Bi$_{2}$Te$_{2}$Se (#166), F-on-Se substitution by ML-HSE06 hybrid DFT (remark: further charges may be stable) -> transition level below conduction band (+1/0) 0.00 eV
Cd$_{3}$O$_{2}$S (#9), S-on-Cd antisite by ML-DD-RSH-CAM (remark: further charges may be stable) -> transition level below conduction band (+1/0) 0.51 eV
In$_{3}$AlO$_{6}$ (#148), I-on-O substitution by ML-HSE06 hybrid DFT (remark: further charges may be stable) -> transition level below conduction band (+1/0) 0.05 eV
TlAlGeS3 (P21/m), Gd on Al's site by ML-r2SCAN with HSE06 band edges (remark: further charges may be stable; 4f levels left out) -> transition level below conduction band (+1/0) 1.36 eV
PbAl$_{2}$O$_{5}$ (#63), O self-interstitial by ML-HSE06 hybrid DFT (remark: further charges may be stable) -> transition level below conduction band (+1/0) 1.76 eV
Cs$_{3}$RbTlAl$_{3}$S$_{8}$ (#5), Ba-on-Rb substitution by ML-r2SCAN with HSE06 band edges (remark: further charges may be stable) -> transition level below conduction band (+1/0) 0.43 eV
ZnGa3ON3 (P1), Gd on Zn's site by ML-r2SCAN with HSE06 band edges (remark: further charges may be stable; 4f levels left out) -> transition level below conduction band (+1/0) 0.00 eV
Ba$_{5}$SnTe$_{6}$ (#12), Br-on-Te substitution by ML-HSE06 hybrid DFT (remark: further charges may be stable) -> transition level below conduction band (+1/0) 0.05 eV
HfTiO$_{4}$ (#88), H interstitial by ML-r2SCAN with HSE06 band edges (remark: further charges may be stable) -> transition level below conduction band (+1/0) 1.19 eV
zincblende ZnO, I-on-O substitution by ML-HSE06 hybrid DFT (remark: further charges may be stable) -> transition level below conduction band (+1/0) 0.01 eV
Sn$_{7}$SiO$_{16}$ (#71), In-on-Sn substitution by ML-HSE06 hybrid DFT (remark: further charges may be stable) -> transition level below conduction band (+1/0) 2.96 eV
CuInSe2 (I-42d), At on Se's site by ML-HSE06 hybrid DFT (remark: further charges may be stable) -> transition level below conduction band (+1/0) 0.00 eV